Note: every value here is a machine-learned estimate of the named method's result; none was calculated or measured. Some random noise has been added.

The predicted E_bind for neutral pair from neutral constituents (positive if bound) for the Sr-Cd pair (SrSi–CdSi) in diamond cubic elemental silicon (Fd-3m, cubic), using estimated HSE06, is 1.4 eV.
Applied to the Cu interstitial at the interface of Ti2Cu3 on Si (110) (remark: an idealized interface), estimated r2SCAN gives the segregation energy (minimum dopant energy over interface sites minus its energy within the semiconductor) as -1.91 eV.
If you need the relaxed separation work (lower of the values for leaving the impurity on the film or on the substrate) for In (101) on Mo2N (100) with 1.3e15 N atoms per square centimetre where the two meet (remark: this method has passed no lab check, and failed one on pairs that react), estimated r2SCAN+rVV10 gives 0.5 J/m².
We consider Cu_i–Hf_i in zinc-blende ZnSe (F-43m), for which the estimated HSE06 binding energy of the complex (positive means attraction) for neutral pair from neutral constituents is 0.7 eV.
The estimated HSE06 data give the trap binding energy (last interstitial only, all species neutral, positive if trapped) for the complex formed when the Mn interstitial joins the dopant-decorated vacancy Si2V in germanium as 4.56 eV.
The estimated HSE06 result for the pairing energy (neutral defects, > 0 is attractive) of Ge on Ga's site next to interstitial Cr in InGaZnO4 (P2/m, an ordered alloy) is -0.2 eV.
Within the estimated HSE06 approximation, the binding energy (positive if they attract) (between neutral defects) for a defect pair of a Cd atom occupying a Ge lattice site and a Na atom occupying a Si lattice site in zinc blende SiGe (an ordered alloy) takes the value 1.69 eV.
For a single Co interstitial added to a vacancy whose nearest neighbours include three Si in diamond-cubic germanium, we find the estimated HSE06 interstitial binding energy (relative to the existing neutral cluster and a distant neutral interstitial, positive if bound) to be 4.2 eV.
The short answer is that the estimated HSE06 pair binding energy (positive if bound) for neutral pair from neutral constituents for the H–S complex (H_O–S_i) in hafnon (HfSiO4) is 3.8 eV.
Density functional theory with estimated HSE06 puts the binding energy (positive if they attract) (between neutral defects) for Br at a substitutional site complexed with Li in an interstitial position in diamond-cubic Ge at 1.4 eV.
Result for an interstitial Li atom located at the Si (001)/a-Y0.8Sr0.2O1.4 boundary (remark: an idealized interface; a learned potential made the glass), estimated r2SCAN level, interface segregation energy (lowest-energy interface site minus semiconductor bulk site): about -0.8 eV.
The total binding energy (energy released on assembling the neutral cluster from isolated neutral defects) that estimated HSE06 assigns to a cluster of three P substituted next to a vacancy in diamond cubic Si (Fd-3m) is about 4.7 eV.
Modelling interstitial Cl sitting between the VSi2 film and the Ge (110) surface (remark: an idealized interface) with estimated r2SCAN, one finds that the segregation energy (minimum dopant energy over interface sites minus its energy within the semiconductor) is -2.9 eV.
With estimated r2SCAN, the segregation energy per dopant atom for the Sb_Si substitutional defect at the plane of contact between HfIr3 and Si (001) (remark: an idealized interface) is -1.0 eV.
